Machine-learning estimates, not calculations

Calculations on α-Pa (110)/orthorhombic thorium disulfide (100) with surrogate r2SCAN+rVV10 (remark: this method failed a lab check: work of separation) yield a work of separation of 2.3 J/m².

Calculations on β-BeO2H2 (001)/hexagonal barium nickelate (10-10) with surrogate r2SCAN+rVV10 yield a work of separation of 0.7 J/m².

With surrogate r2SCAN+rVV10, we obtain for P63/mmc Ti3AlC2(0001) on 6H SiC(0001)B (remark: this method failed a lab check: work of separation) a work of separation of 6.2 J/m².

With surrogate r2SCAN+rVV10, we obtain for P-3m1 CaCd2As2(0001) on Fm-3m GeTe(111) a work of separation of 0.6 J/m².